Estimated by a model fitted to DFT

[estimated r2SCAN+rVV10] TmAu(110) (Pm-3m)/AlB2(10-12) (P6/mmm) stack: work of separation = 2.7 J/m²